Machine-learning estimates, not calculations

m-HfO2, nearest-neighbor pair of substitutional Sr on the Hf sublattice and Ba on the Hf site; ML-predicted HSE06 (remark: shallow levels aren't counted); 0/-2 thermodynamic level below the CBM: 4.14 eV